Machine-learning estimates for known or invented materials (not simulated directly)

At the ML-r2SCAN level, Ir3CuNb24Ti4 (Amm2) shows a plasma energy of 3.95 eV.
According to ML-r2SCAN, W8TiSi (Cmmm) has a modulus of rigidity (G) of 135 GPa.
According to ML-RPBE, a Ni8Ca3Sr(10-17) slab (R3m) has an oxygen adsorption energy calculated with the RPBE functional of -1.46 eV.
According to ML-r2SCAN, Ag3Li3P2S8 (P1) (temperature: 300) has a Tr(κ_L)/3 of the isotopically pure material at 300 K (BTE, r2SCAN functional) of 0.66 W/m-K.